Machine-learning estimates, not calculations

When Sm(0001) [P63/mmc] deposited on DyH2(111) [Fm-3m] is calculated with ML-predicted r2SCAN+rVV10, the work per unit area to separate the interface into two free surfaces is 1.9 J/m2.

When KF(100) [Fm-3m] deposited on ZnAl2O4(100) [Fd-3m] is calculated with ML-predicted r2SCAN+rVV10, the work per unit area to separate the interface into two free surfaces is 1 J/m2.

We ran ML-predicted r2SCAN+rVV10 on Rb2Se3(010) [Cmc21] deposited on Cu3TaS4(110) [P-43m] and found that its work per unit area to separate the interface into two free surfaces is 0.7 J/m2.

When LuIr2(111) [Fd-3m] deposited on C(110) [Fd-3m] is calculated with ML-predicted r2SCAN+rVV10 (remark: this method failed a lab check: work of separation), the work per unit area to separate the interface into two free surfaces is 4.2 J/m2.

When SrTiO3(100) [Pm-3m] deposited on MnO2(100) [P42/mnm] is calculated with ML-predicted r2SCAN+rVV10, the work per unit area to separate the interface into two free surfaces is 1.2 J/m2.

We ran ML-predicted r2SCAN+rVV10 on Pt3Si(11-1) [C2/m] deposited on Co(0001) [P63/mmc] and found that its work per unit area to separate the interface into two free surfaces is 3.8 J/m2.

When F-43m AgI(110) on Fm-3m PbTe(110) is calculated with ML-predicted r2SCAN+rVV10, the work per unit area to separate the interface into two free surfaces is 0.6 J/m2.

When YSi(111) [Cmcm] deposited on SrMg2Sb2(10-11) [P-3m1] is calculated with ML-predicted r2SCAN+rVV10 (remark: this method failed a lab check: work of separation), the work per unit area to separate the interface into two free surfaces is 1 J/m2.

When BeS(111)B [F-43m] deposited on PtS(100) [P42/mmc] is calculated with ML-predicted r2SCAN+rVV10, the work per unit area to separate the interface into two free surfaces is 1.5 J/m2.

We ran ML-predicted r2SCAN+rVV10 on P21/c MoO2(100) on Pm-3m Pd3Sn(111) and found that its work per unit area to separate the interface into two free surfaces is 1.4 J/m2.

We ran ML-predicted r2SCAN+rVV10 on W(111) [Im-3m] deposited on ZrTe3(10-1) [P21/m] and found that its work per unit area to separate the interface into two free surfaces is 2.5 J/m2.

We ran ML-predicted r2SCAN+rVV10 on Ta(111) [Im-3m] deposited on Li(110) [Im-3m] and found that its work per unit area to separate the interface into two free surfaces is 2.2 J/m2.